Output of a DFT surrogate for known or invented materials.

We ran ML-r²SCAN+rVV10 on the single-layer TiS3/VTe2 interface and found that its W_ad (unrelaxed) is 0.31 J/m².
When the single-layer arsenene/Ag (111) interface is calculated with ML-r²SCAN+rVV10, the W_ad (unrelaxed) is 0.83 J/m².
We ran ML-r²SCAN+rVV10 on the single-layer antimonene/Cu (100) interface and found that its W_ad (unrelaxed) is 1.25 J/m².
When the single-layer Sb2Te3/Mo (110) interface is calculated with ML-r²SCAN+rVV10, the W_ad (unrelaxed) is 2.92 J/m².
We ran ML-r²SCAN+rVV10 on the single-layer Bi2Te3/Ni (100) interface and found that its W_ad (unrelaxed) is 2.80 J/m².
When the single-layer GeS/Sn (101) interface is calculated with ML-r²SCAN+rVV10, the W_ad (unrelaxed) is 0.46 J/m².
We ran ML-r²SCAN+rVV10 on the single-layer SnSe2/Mg (0001) interface and found that its W_ad (unrelaxed) is 6.53 J/m².
When the single-layer α-In2Se3 (octahedral In down)/PdTe2 interface is calculated with ML-r²SCAN+rVV10, the W_ad (unrelaxed) is 0.33 J/m².
When the single-layer BiOBr/Au (110) interface is calculated with ML-r²SCAN+rVV10, the W_ad (unrelaxed) is 0.45 J/m².
We ran ML-r²SCAN+rVV10 on the single-layer ZrSe2/VSe2 interface and found that its W_ad (unrelaxed) is 0.27 J/m².
We ran ML-r²SCAN+rVV10 on the single-layer GeS/Ag (100) interface and found that its W_ad (unrelaxed) is 0.82 J/m².
We ran ML-r²SCAN+rVV10 on the single-layer HfS2/Td-WTe2 interface and found that its W_ad (unrelaxed) is 0.25 J/m².